# Neural-network predictions for possibly hypothetical materials (not simulated directly)

Within ML-DFT-r2SCAN, the (10-10) surface of Y3Ga2S in P-3m1 is found to have a WF of 2.97 eV.
Hf₇MgZnN₆(010) in Amm2 was studied in ML-DFT-r2SCAN, where its WF equals 3.15 eV.
Within ML-DFT-r2SCAN, Sr₃Nb₃Pt₆C₅O₆(100) in P2/m is found to have a WF of 3.68 eV.
Sb₂Sc₂O₇(100) in Fd3̄m was studied in ML-r2SCAN+U, where its WF equals 4.55 eV.